Surrogate-model predictions

formula  functional  remark  result
P6_3/mmc Sc2O2S(0001) on a Pnma YAlO3(110) substrate  ML-r2SCAN+rVV10  -  work of separation per unit area 1.07 J m⁻²
P2_13 RhSi(111) on a P6_3/mmc Pr(0001) substrate  ML-r2SCAN+rVV10  -  work of separation per unit area 3.78 J m⁻²
P2_13 PtAl(111) on a P-3m1 Ba5Nb4O15(0001) substrate  ML-r2SCAN+rVV10  this method failed a lab check: work of separation  work of separation per unit area 1.13 J m⁻²
Cu3Au(111) on top of SrVO3(110)  ML-r2SCAN+rVV10  this method has passed no lab check, and failed one on pairs that react  interface separation energy 0.98 J m⁻²
Fm-3m Al(100) on a Fd-3m Lu2Ti2O7(100) substrate  ML-r2SCAN+rVV10  this method failed a lab check: work of separation  work of separation per unit area 1.33 J m⁻²
Pnma LaAsTe(001) on a P-3m1 Ag2BaS2(0001) substrate  ML-r2SCAN+rVV10  -  work of separation per unit area 1.03 J m⁻²
P4_2/mnm V8N(100) on a Pm-3m TiRe(100) substrate  ML-r2SCAN+rVV10  -  work of separation per unit area 6.29 J m⁻²
P4/mmm CoPt(101) on an I4/mcm V5Si3(101) substrate  ML-r2SCAN+rVV10  -  work of separation per unit area 4.4 J m⁻²